A fitted model's guesses for known or invented materials.

ML-r²SCAN run on Ga13Sn3 (Amm2, #38) finished: formation enthalpy = 0.14 eV atom⁻¹
ML-HSE06 on a learned potential's paths run on Ca3Mn4Sn3HgSe11 (I-4m2), Mn migration by the vacancy mechanism, charge: 2, path: the easiest finished: barrier height for migration = 0.80 eV
ML-r2SCAN+rVV10 run on CsLa2AgS4 (Cmcm, #63) finished: shear modulus = 24.4 GPa
ML-HSE06 run on Ge4Mg4CoO9 (Cm, #8) finished: predicted bandgap = 2.05 eV
ML-r2SCAN+rVV10 run on (031)-oriented Cu2ZnBi2S5 surface (C222, #21) finished: surface formation energy = 0.51 J m⁻²
ML-r2SCAN+rVV10 run on CuPN2 (110) [I-42d] on top of TaTe4 (100) [P4/mcc] (remark: this method failed a lab check) finished: work of interfacial separation = 0.48 J m⁻²
ML-HSE06 + spin-orbit coupling run on ZnCdSe (Zn content 31.25%)/GaAsP (P content 18.75%) heterojunction on ZnSe(001) (remark: this method failed a lab check) finished: CBO (GaAs0.8125P0.1875 − Zn0.3125Cd0.6875Se) = 0.56 eV
ML-r2SCAN+rVV10 run on LiAs3O8 (P21/c) finished: shear modulus = 112 GPa
ML-r2SCAN+rVV10 run on F-43m AlSb(110) on Pm-3m ThTe(100), fit 4 (remark: this method failed a lab check) finished: work of interfacial separation = 2.26 J m⁻²
ML-r²SCAN run on Ba4TeP (P4/mmm, #123) finished: shear modulus = 11.2 GPa
ML-r2SCAN+rVV10 run on ordered W0.25Mo0.75TeS (P-6m2, #187), at 300 K finished: lattice thermal conductivity κ_pure of isotopically pure material = 39 W/(m K)
ML-r²SCAN run on amorphous Sc24Ti34Zr42 (remark: a learned potential made the glass) finished: formation energy E_f = 0.17 eV atom⁻¹
ML-HSE06 run on (110)-oriented GeMn2O4F2 surface (Pnma, #62), from the bulk band edges finished: ionization potential (IP) = 7.94 eV
ML-r2SCAN+rVV10 with HSE06 band edges run on SrWO4 (001) [I41/a]/Ca2GeO4 (010) [Pnma] heterointerface finished: VBO (SrWO4 − Ca2GeO4) = -0.64 eV
ML-r2SCAN with HSE06 band edges run on AuSn on GaAs(110) (remark: this method failed a lab check) finished: Schottky barrier Φn = 0.80 eV
ML-r²SCAN run on Ti2Pt3Ga (P2/m), (100) surface finished: workfunction = 4.52 eV